Estimates for ideal, clean interfaces

| Formula | Theory | Remark | Work of separation [J/m²] |
|---|---|---|---|
| IrO2 (100) covered by CaTi2O4 (001) | ML-r²SCAN+rVV10 | - | 3.17 |
| Rb2PbCl6 (111) covered by cubic ZrO2 (111) | ML-r²SCAN+rVV10 | - | 0.37 |
| InGaP2 (112) [zincblende (110)] covered by Au (110) | ML-r²SCAN+rVV10 | this method failed a lab check: work of separation | 1.54 |
| LiZn (100) covered by Y5Si3 (10-10) | ML-r²SCAN+rVV10 | - | 1.7 |
| AlInN2 (100) [wurtzite (11-20)] covered by AgBr (110) | ML-r²SCAN+rVV10 | - | 1.05 |
| P63/mmc Sr(10-10) on Pbcn Mo2C(111) | ML-r²SCAN+rVV10 | - | 2.25 |
| Mo3Ge (100) covered by CuTe (001) | ML-r²SCAN+rVV10 | - | 1.85 |
| Fm-3m Au(110) on Fm-3m Na2S(111) | ML-r²SCAN+rVV10 | this method failed a lab check: work of separation | 0.88 |
| SnO (001) covered by CuS2 (100) | ML-r²SCAN+rVV10 | this method failed a lab check: work of separation | 0.42 |
| ThOTe (001) covered by RbLuO2 (0001) | ML-r²SCAN+rVV10 | - | 0.31 |
| Pm-3m YbHg(110) on P63mc GaN(11-20) | ML-r²SCAN+rVV10 | this method failed a lab check: work of separation | 1.63 |
| SrSe (100) covered by cubic GaN (110) | ML-r²SCAN+rVV10 | - | 0.65 |